| Formula | Symmetry | Method | Bulk modulus K [GPa] |
|---|---|---|---|
| Li2LaZn3 | Cmcm | ML-r²SCAN+rVV10 | 45.3 |